Ba2 Mg1 O5 Sr2 in P1; ML-r2SCAN; cohesive energy 5.16 eV/atom
In2 La1 Sr2 in Cm; ML-r2SCAN; interband ε2 (2 eV) 15.1
ScTaO<sub>4</sub> (scandium tantalate) in C2/c; ML-r2SCAN; hydrostatic bulk modulus 172 GPa
Cl8 Ga2 Mg1 in C2/m; ML-r2SCAN+rVV10; cohesive energy with spin-orbit coupling 3.20 eV/atom
Au1 Pd1 Sc1 in P-62m; ML-r2SCAN (remark: probably metallic, and in good metals electrons carry most of the heat); minimum lattice thermal conductivity 0.639 W/(m K)
Nb<sub>2</sub>Se<sub>3</sub>(10-1) grown on Ru(0001); ML-r2SCAN+rVV10; contact potential -0.34 eV
Nb4 Ni4 Si7 in I4/mmm; ML-r2SCAN; Young's modulus 298 GPa
C<sub>12</sub>H<sub>13</sub>ClN<sub>2</sub>O in P1, 300 K; ML-r2SCAN; median lifetime (heat carriers) 4.2 ps
Sr(111)/Al<sub>2</sub>SiO<sub>5</sub>(101); ML-r2SCAN+rVV10 (remark: this method failed a lab check); work of adhesion (at most twice the metal's surface energy) 0.81 J/m²
O3 Pb2 Tl2 in I2<sub>1</sub>3; ML-HSE06; reflectance below the gap 0.198
Ga1 Ni1 V1 in Imma; ML-r2SCAN; longitudinal sound speed 6.19 km/s
Mg45 Nb1 V3 Zn15 in Cm; ML-r2SCAN; mean interband ε2 from 800 to 2500 nm 74.5
Br8 K3 Rb3 Sr1 in R-3m; ML-r2SCAN shifted to the HSE06 gap+SOC; refractive index at long wavelengths 1.592
Al1 Sr1 Zn11 in C2/m; ML-r2SCAN; unscreened plasma energy of free electrons 5.60 eV
As4 O12 Pb1 Rb2 in I-4; ML-r2SCAN; total infrared intensity 10571 km/mol
TaTi4Ga10Ag2Pd2 in P-6m2; ML-r2SCAN; elastic constant (C13) 84 GPa
C<sub>4</sub>H<sub>12</sub>CuN<sub>8</sub> in P-1; ML-r2SCAN+rVV10 shifted to the HSE06 gap; birefringence at 589 nm 0.34
Ca1 Ga1 Hf1 La1 O6 in Pc, (010) surface; ML-r2SCAN; filled surface states above valence top 0.525 eV
Al1 In2 Rb1 S5 Te3 in C2/c; ML-DD-r2SCANH with spin-orbit coupling; excess of the least direct gap over the band gap by DD-r2SCANH 0.043 eV
C10F14MnO12 in C2/c; ML-r2SCAN+U+rVV10; electron density of states mass 9.5 m_e
Au3 Ir3 Rh1 Y8 in R-3m; ML-r2SCAN; interband ε2 (1 eV) 30.2
amorphous LaS<sub>4</sub>; ML-r2SCAN+rVV10 (remark: a learned potential made the glass); mean coordination 3.7
Ac1 As1 S1 in Pnma; ML-r2SCAN; Young's modulus 108 GPa
CdSeO3 in Pnma, at 300 K; ML-r2SCAN+U; four phonon percent of heat carrying phonons scattering 8.1
Ag4 Ge1 O6 Sn1 in P2<sub>1</sub>/m; ML-HSE06; reflectance below the gap 0.145
Mo1 Nb3 Zn2 in Cmmm; ML-r2SCAN; lowest plasmon 18.4 eV
Ag5TaRh6 in Immm; ML-r2SCAN; permittivity at 633 nm (ε2) 22.4
Rh1 Ta4 W3 in Pmmm; ML-r2SCAN; formation energy with spin-orbit coupling -0.20 eV/atom
schuetteite (basic mercuric sulfate) in P3<sub>1</sub>; ML-r2SCAN; vibrational free energy (100 K) 62.0 meV/atom
Cu1 Ni1 Sn4 in P4/mmm; ML-r2SCAN+rVV10; states at the Fermi level 0.381 per eV per atom
V(110)/Ta<sub>2</sub>Si(112); ML-r2SCAN+rVV10; spacing 1.89 Å
SrCu2Ga2 in I4/mmm; ML-r2SCAN; width of hyperbolic range 0.000 eV